formula	method	remark	ideal work of separation [J m-2]
GaP(111)B/AlN(10-10), fit 2	ML-r2SCAN+rVV10	this method failed a lab check	1.77
I-42d AgAlSe2(101) on P42/mnm SnO2(110), fit 2	ML-r2SCAN+rVV10	this method failed a lab check	1.20
SnO2(110)/monoclinic Ga2O3(100)	ML-r2SCAN+rVV10	this method failed a lab check	0.83
LaZn5(10-10)/NaBr(100)	ML-r2SCAN+rVV10	this method failed a lab check	0.49
RbF(100)/NiSi(011)	ML-r2SCAN+rVV10	this method failed a lab check	0.74
NbB2(10-11)/cubic TaN(100)	ML-r2SCAN+rVV10	this method failed a lab check	2.71
P21/c Ag2SiS3(001) on F-43m InP(110)	ML-r2SCAN+rVV10	this method failed a lab check	0.58
CaCO3(21-34)/InTaO4(110)	ML-r2SCAN+rVV10	this method failed a lab check	1.22
P-3m1 La2O2S(01-11) on R3m CsGeI3(11-20)	ML-r2SCAN+rVV10	this method failed a lab check	0.25
RbErO2(10-11)/monoclinic BiVO4(11-1)	ML-r2SCAN+rVV10	this method failed a lab check	1.10
Sn2S3(001)/AlF3(10-11)	ML-r2SCAN+rVV10	this method failed a lab check	0.36
cubic CsPbBr3(100)/MgB7(011)	ML-r2SCAN+rVV10	this method failed a lab check	1.00